Estimated by a model fitted to DFT

compound & functional & remark & result \\
\hline
Pm-3m PrHg(111) on I4/mmm Sr2ZnN2(001) & estimated r2SCAN+rVV10 & this method failed a lab check: work of separation & work of separation (WoS) 1.36 J/m^2 \\
HoMg(100) [Pm$\bar{3}$m]/KDyS$_2$(10$\bar{1}$1) [R$\bar{3}$m] & estimated r2SCAN+rVV10 & this method failed a lab check: work of separation & work of separation (WoS) 0.99 J/m^2 \\
Pm-3m NdZn(110) on Im-3m Ta(100) & estimated r2SCAN+rVV10 & - & work of separation (WoS) 2.92 J/m^2 \\
Zr$_2$Si(101) [I4/mcm]/Nb$_3$B$_2$(100) [P4/mbm] & estimated r2SCAN+rVV10 & - & work of separation (WoS) 4.13 J/m^2 \\
CoAl(110) [Pm$\bar{3}$m]/BP(110) [F$\bar{4}$3m] & estimated r2SCAN+rVV10 & this method failed a lab check: work of separation & work of separation (WoS) 2.75 J/m^2 \\
K(110)–rutile-structured GeO$_2$(101) interface & estimated r2SCAN+rVV10 & this method failed a lab check: a work of adhesion's change between two substrates & interfacial cleavage energy 1.26 J/m^2 \\
LaH$_2$(111) [Fm$\bar{3}$m]/Pt(111) [Fm$\bar{3}$m] & estimated r2SCAN+rVV10 & - & work of separation (WoS) 3.85 J/m^2 \\
Ta$_2$C(10$\bar{1}$0) [P$\bar{3}$m1]/LiNbO$_2$(0001) [P6$_3$/mmc] & estimated r2SCAN+rVV10 & this method failed a lab check: work of separation & work of separation (WoS) 1.5 J/m^2 \\